Machine-learning estimates, not calculations

wurtzite ZnO, interstitial I atoms in charge state +1 by estimated HSE06 => energy barrier for diffusion (excluding formation) 0.66 eV
Al (space group Fm-3m), substitutional I on the Al sublattice diffusing with a Al vacancy, fcc by ML-predicted r2SCAN => diffusion barrier 1.09 eV
ZrO2 (space group P42/nmc), migration of interstitial iron, tetragonal, charge +2 by ML-estimated r2SCAN => migration energy 2.25 eV
SiC, Ni_C-V_C pair in the 0 charge state, 3C by ML-predicted r2SCAN => long-range migration barrier 5.14 eV
InP (space group F-43m), Cu_i^+2, zinc-blende by ML-predicted r2SCAN => rate-limiting migration barrier 0.71 eV
Al2O3 (space group R-3c), Cu on Al moving with a neighbouring V_Al [-5], corundum by ML-r2SCAN => rate-limiting migration barrier 2.23 eV
GaSb (space group F-43m), vacancy-mediated Re diffusion, zinc-blende, on Ga's site, paired with a vacancy of Ga, charge +3 by ML-predicted r2SCAN => long-range migration barrier 1.94 eV
bulk 2H-MoS2, Ga(i) carrying total charge -1 by ML-estimated r2SCAN => migration energy 1.23 eV
ZnS (space group F-43m), N migration by the vacancy mechanism, zinc-blende, on S's site, paired with a vacancy of S, charge +3 by ML-estimated r2SCAN => diffusion barrier 1.73 eV
CaF2, S_F + V_F complex, q = -2, fluorite-type by estimated r2SCAN => activation energy for migration 2.9 eV
In2O3 (space group Ia-3), Cu_In + V_In complex in charge state -5, bixbyite by surrogate HSE06 => energy barrier for diffusion (excluding formation) 1.83 eV
zinc-blende CdTe, substitutional S on the Te sublattice diffusing with a Te vacancy [0] by surrogate r2SCAN => migration barrier 1.59 eV
TiSi2 (space group Fddd), S migration by the vacancy mechanism, C54, on Ti's site, paired with a vacancy of Ti by surrogate r2SCAN => diffusion barrier 3.93 eV
diamond, W substituting C and migrating via a C vacancy in charge state +2 by ML-predicted HSE06 => rate-limiting migration barrier 8.15 eV
polar orthorhombic hafnium oxide, interstitial vanadium diffusion, triply positive by surrogate r²SCAN => migration barrier 2.58 eV
bixbyite Sc2O3, Bi interstitial in charge state +1 by ML-estimated r2SCAN => diffusion barrier 1.36 eV
Ga2O3 (space group C2/m), Fe interstitial [0], β-phase by surrogate r2SCAN => migration barrier 0.18 eV
silicon, Mn interstitial, q = +2 by estimated HSE06 => migration barrier 0.75 eV
quartz-type GeO2, diffusing B interstitials in the -1 charge state by estimated r2SCAN => long-range migration barrier 2 eV
zinc-blende ZnTe, interstitial Mn atoms in the +1 charge state by ML-estimated r2SCAN => diffusion barrier 0.49 eV
ZrSiO4, interstitial Hf, q = +4, zircon-type by estimated r2SCAN => long-range migration barrier 1.09 eV
YF3 (space group Pnma), Cu migration by the interstitial mechanism, orthorhombic, charge +1 by ML-estimated r2SCAN => rate-limiting migration barrier 1.1 eV
LiTaO3, Au_int with charge -1, rhombohedral by ML-predicted r2SCAN => activation energy for migration 1.04 eV
β-Si3N4, C_N + V_N complex, q = +2 by ML-predicted HSE06 => rate-limiting migration barrier 4.04 eV
AlN, vacancy-assisted Cl on N sites (with V_N) with charge +3, wurtzite by ML-predicted r2SCAN => migration enthalpy 4.56 eV
AlAs (space group F-43m), Zn atom at an interstitial site, q = 0, zinc-blende by surrogate HSE06 => long-range migration barrier 0.88 eV
MgO (space group Fm-3m), Nb hopping via vacancies, rock-salt, on Mg's site, paired with a vacancy of Mg, charge 0 by ML-estimated r2SCAN => activation energy for migration 3.39 eV
BAs (space group F-43m), Bi interstitial, q = +1, zinc-blende by estimated r2SCAN => long-range migration barrier 1.75 eV
GaP, C_i, q = -2, zinc-blende by ML-estimated r2SCAN => migration barrier 1.13 eV
wurtzite BeO, Bi in interstitial configuration in the +5 charge state by ML-HSE06 => migration barrier 3.78 eV
Y3Al5O12 (space group Ia-3d), Ru interstitial with charge +2, garnet by ML-estimated HSE06 => migration barrier 1.31 eV
bulk 2H-WS2, Cu atom at an interstitial site carrying total charge 0 by surrogate HSE06 => long-range migration barrier 0.61 eV